Estimates, from a fitted model

For each compound: ML-estimated work function [eV]; ML-estimated bulk modulus K [GPa]; ML-estimated melting point [kelvins]
Ti5B2.2Si0.8: 3.94, 160, 2300
monoclinic Sr2LiGaC4N8 [C2/c, No. 15]: 4.62, 61, 1200
La5N3: 2.37, 75, 1900
LuC [Fm-3m]: 3.06, 144, 2700
InAlTe3: 4.85, 25.4, 1000
La0.55Ni0.45B6: 3.70, 192, 2400
La0.67Sr0.33B6: 2.55, 170, 2900
monoclinic CsP [P21/c, No. 14]: 2.43, 16.2, 900
NdSCl: 4.93, 67, 1500
Rh0.4Ir0.6: 5.47, 317, 2300
RbBi0.22Ce0.78Te2: 3.51, 23.9, 1300
La0.84Ca0.16B6: 2.63, 169, 2900
Ag2Al2S3Se: 5.30, 66, 1300
KLa0.29Sb0.71Te2: 4.34, 23.2, 1000
Pd0.97C0.03: 5.31, 194, 1700
EuNi: 2.87, 42.9, 1100